Machine-learning estimates, not calculations

When α-Bi₂Ti₄O₁₁(100) deposited on tetragonal LiOH(001) is calculated with estimated r2SCAN+rVV10, the interface separation energy is 0.23 J m⁻².
We ran estimated r2SCAN+rVV10 on orthorhombic RuB₂(110) deposited on fcc Rh(111) and found that its interface separation energy is 4.55 J m⁻².
We ran estimated r2SCAN+rVV10 on Pm-3m TmIn3(100) on P6222 TaGe2(10-10) and found that its interface separation energy is 2.34 J m⁻².
We ran estimated r2SCAN+rVV10 on I4/mcm Mo2B(101) on P6/mmm SrPd5(10-10) and found that its interface separation energy is 4.24 J m⁻².
When cubic RhSi(100) deposited on cubic HoTe(100) is calculated with estimated r2SCAN+rVV10, the interface separation energy is 1.82 J m⁻².
When Fm-3m Ir(110) on Pnma SrHfO3(001) is calculated with estimated r2SCAN+rVV10 (remark: this method failed a lab check: work of separation), the interface separation energy is 2.05 J m⁻².
When tetragonal Y₂BiO₂(103) deposited on cubic TiW(111) [bcc (111)] is calculated with estimated r2SCAN+rVV10, the interface separation energy is 2.11 J m⁻².
When rhombohedral Ti₅Al₂C₃(0001) deposited on hexagonal Tc(101̄0) is calculated with estimated r2SCAN+rVV10, the interface separation energy is 5.18 J m⁻².
We ran estimated r2SCAN+rVV10 on tetragonal V₃B₂(100) deposited on TiSi₂(010) (Fddd) and found that its interface separation energy is 4.58 J m⁻².
We ran estimated r2SCAN+rVV10 on Fm-3m LaBi(100) on I41md TaAs(103) and found that its interface separation energy is 1.07 J m⁻².
When tetragonal BaTiO₃(100) deposited on cubic AgBr(100) is calculated with estimated r2SCAN+rVV10, the interface separation energy is 0.95 J m⁻².
We ran estimated r2SCAN+rVV10 on Cu3Au(111) on TiSi(210) (FeB structure) (remark: this method has passed no lab check, and failed one on pairs that react) and found that its work of interfacial separation per unit area is 2.83 J m⁻².
When hexagonal LaZn₅(101̄0) deposited on triclinic CaGe₂O₅(100) is calculated with estimated r2SCAN+rVV10 (remark: this method failed a lab check: work of separation), the interface separation energy is 1.17 J m⁻².
We ran estimated r2SCAN+rVV10 on fcc Al(100) deposited on orthorhombic PdSi(111) and found that its interface separation energy is 2.46 J m⁻².
We ran estimated r2SCAN+rVV10 on hexagonal Zn(0001) deposited on tetragonal Ta₅Si₃(110) and found that its interface separation energy is 3.39 J m⁻².
We ran estimated r2SCAN+rVV10 on kagome CoSn(0001) deposited on hexagonal Sc₂O₂S(0001) (remark: this method failed a lab check: work of separation) and found that its interface separation energy is 0.94 J m⁻².
We ran estimated r2SCAN+rVV10 on CsCl-type TmTl(110) deposited on tetragonal Cu₂CdSiTe₄(001) (remark: this method failed a lab check: work of separation) and found that its interface separation energy is 1.35 J m⁻².
We ran estimated r2SCAN+rVV10 on Mg(0001) on MgCO3(10−14) (calcite structure) (remark: this method failed a lab check: a work of adhesion's change between two substrates) and found that its work of interfacial separation per unit area is 0.37 J m⁻².
When orthorhombic Co₂Si(100) deposited on hexagonal LaGa₂(0001) is calculated with estimated r2SCAN+rVV10, the interface separation energy is 3.32 J m⁻².
We ran estimated r2SCAN+rVV10 on tetragonal Co₂B(101) deposited on CsCl-type YbIn(110) and found that its interface separation energy is 2.73 J m⁻².
We ran estimated r2SCAN+rVV10 on Au(111) on a Si-terminated W₅Si₃(110) substrate (remark: this method has passed no lab check, and failed one on pairs that react) and found that its work of interfacial separation per unit area is 2.28 J m⁻².
We ran estimated r2SCAN+rVV10 on Im-3m Fe(100) on Fdd2 Y3Ge5(010) and found that its interface separation energy is 3.1 J m⁻².
When L21 Co₂MnAl(100) deposited on rock-salt LiF(100) is calculated with estimated r2SCAN+rVV10 (remark: this method failed a lab check: work of separation), the interface separation energy is 0.69 J m⁻².
When orthorhombic SrCaSi(001) deposited on tetragonal K₂PdCl₄(100) is calculated with estimated r2SCAN+rVV10, the interface separation energy is 1.06 J m⁻².
We ran estimated r2SCAN+rVV10 on cubic CdSe(110) deposited on pyrite-type PtAs₂(100) and found that its interface separation energy is 0.69 J m⁻².
When trigonal HfTe₂(0001) deposited on tetragonal Nb₃Si₂(100) is calculated with estimated r2SCAN+rVV10, the interface separation energy is 1.54 J m⁻².
We ran estimated r2SCAN+rVV10 on C2/c Cu6Sn5(100) on Pnma Sb2Se3(100) (remark: this method failed a lab check: work of separation) and found that its interface separation energy is 0.55 J m⁻².
When pyrite-type PdAs₂(100) deposited on orthorhombic PtSi(100) is calculated with estimated r2SCAN+rVV10, the interface separation energy is 2.11 J m⁻².
When Fm-3m TaN(100) on R-3m CaGa2As2(11-20) is calculated with estimated r2SCAN+rVV10 (remark: this method failed a lab check: work of separation), the interface separation energy is 1.33 J m⁻².
When C2/m AlNbO4(110) on Fm-3m K2S(110) is calculated with estimated r2SCAN+rVV10, the interface separation energy is 0.77 J m⁻².
When Os(0001) on an InTaO₄(010) substrate is calculated with estimated r2SCAN+rVV10 (remark: this method failed a lab check: a work of adhesion's change between two substrates), the work of interfacial separation per unit area is 1.86 J m⁻².
When hexagonal Nd(0001) deposited on tetragonal AgAlS₂(110) is calculated with estimated r2SCAN+rVV10 (remark: this method failed a lab check: work of separation), the interface separation energy is 1.83 J m⁻².